Surrogate-model predictions

[estimated r2SCAN+rVV10] Fm-3m RbCl(100) on P4mm BaTiO3(100): work of separation = 0.44 J/m²
[estimated r2SCAN+rVV10] Nb(110) bonded to O-terminated PtCoO2(0001) (delafossite structure) (remark: this method has passed no lab check, and failed one on pairs that react): work of separation = 5.03 J/m²
[estimated r2SCAN+rVV10] PdCoO2(01-15)/LiH(100) interface (remark: this method failed a lab check: work of separation): work of separation = 1.96 J/m²
[estimated r2SCAN+rVV10] Pt(100)/YRh2(111) interface: work of separation = 4.85 J/m²
[estimated r2SCAN+rVV10] ZrGe(001)/BaCu2S2(100) interface (remark: this method failed a lab check: work of separation): work of separation = 2.04 J/m²
[estimated r2SCAN+rVV10] ZrRu(100)/PtGe2(101) interface: work of separation = 3.84 J/m²
[estimated r2SCAN+rVV10] ZrN(100)/TiAl(001) interface: work of separation = 3.12 J/m²
[estimated r2SCAN+rVV10] Ir4Si5(100)/Pm(0001) interface: work of separation = 3.48 J/m²
[estimated r2SCAN+rVV10] ScAuSn(110)/Mg2Si(110) interface: work of separation = 2.38 J/m²
[estimated r2SCAN+rVV10] Fm-3m Ir(111) on Pm-3m LaPd3(100): work of separation = 3.6 J/m²
[estimated r2SCAN+rVV10] YCu5(0001)/Al(111) interface: work of separation = 3.47 J/m²
[estimated r2SCAN+rVV10] Ti3AlN(110)/Mn5Ge3(10-10) interface: work of separation = 3.76 J/m²
[estimated r2SCAN+rVV10] F-43m GaP(111)A on P63mc PbI2(0001): work of separation = 0.44 J/m²
[estimated r2SCAN+rVV10] Cmcm CaAg(001) on Fddd TiSi2(111): work of separation = 1.91 J/m²
[estimated r2SCAN+rVV10] SrF2(111)/BaMg2Bi2(0001) interface: work of separation = 0.63 J/m²
[estimated r2SCAN+rVV10] In(101)/Ti3AlN(100) interface: work of separation = 2.04 J/m²
[estimated r2SCAN+rVV10] P4/mmm FePt(001) on P-6m2 WN(10-12): work of separation = 5.33 J/m²
[estimated r2SCAN+rVV10] C2/m Pt3Si(10-1) on Fm-3m Li2Te(110) (remark: this method failed a lab check: work of separation): work of separation = 1.23 J/m²
[estimated r2SCAN+rVV10] Nb(110) bonded to CaSnO3(001) (orthorhombic perovskite structure) (remark: this method failed a lab check: a work of adhesion's change between two substrates): work of separation = 3.8 J/m²
[estimated r2SCAN+rVV10] Cu3Au(111) on Sn-ended Zr2SnC(0001) (211 MAX structure) (remark: this method has passed no lab check, and failed one on pairs that react): work of separation = 2.32 J/m²
[estimated r2SCAN+rVV10] P63/mcm Sc5Ge3(0001) on R-3m YOF(01-12) (remark: this method failed a lab check: work of separation): work of separation = 1.45 J/m²
[estimated r2SCAN+rVV10] Dy(10-11)/Mn2Au(001) interface: work of separation = 2.98 J/m²
[estimated r2SCAN+rVV10] Ce(001) bonded to Al-terminated AlB2(0001) (aluminium diboride structure) (remark: this method has passed no lab check, and failed one on pairs that react): work of separation = 2.29 J/m²
[estimated r2SCAN+rVV10] I4/mmm Pa(110) on Fm-3m Cs2PtCl6(111) (remark: this method failed a lab check: work of separation): work of separation = 1.68 J/m²
[estimated r2SCAN+rVV10] TiB2(0001)/IrSi(011) interface: work of separation = 5.02 J/m²
[estimated r2SCAN+rVV10] Co2B(101)/CaF2(110) interface (remark: this method failed a lab check: work of separation): work of separation = 1.06 J/m²
[estimated r2SCAN+rVV10] ScPt(110)/HfC(100) interface: work of separation = 2.37 J/m²
[estimated r2SCAN+rVV10] TiB(101)/Os(10-10) interface: work of separation = 5.26 J/m²
[estimated r2SCAN+rVV10] TiAl(110)/TaN(11-20) [P-62m] interface: work of separation = 3.65 J/m²
[estimated r2SCAN+rVV10] La2GeI2(0001)/SrTiO3(100) interface: work of separation = 0.36 J/m²
[estimated r2SCAN+rVV10] Au(001) bonded to Pd2Si(10−11) (Fe2P structure) (remark: this method has passed no lab check, and failed one on pairs that react): work of separation = 2.49 J/m²
[estimated r2SCAN+rVV10] Fm-3m La(100) on Pm-3m Sr3SnO(100): work of separation = 1.69 J/m²